## Ti3VSe6 (R-3)
ML-r2SCAN, from the Fermi surface results
mean free-carrier plasma frequency ωpl: 1.76 eV

## Y₆N₅ (C2/m)
ML-r2SCAN results
plasma frequency: 3.03 eV

## TiTa₂AlC₂ (P6₃/mmc)
an ML model of the bands' velocities (r2SCAN, with PBEsol's spin-orbit correction) results
intraband plasma energy at the r2SCAN level: 3.63 eV

## Mg3RuTe2 (I4/mmm)
ML-r2SCAN+rVV10 results
plasma frequency: 2.50 eV